Compound	Space group	Theory	Compression modulus [GPa]
Hf2TaC3	P-3m1	ML-r2SCAN	278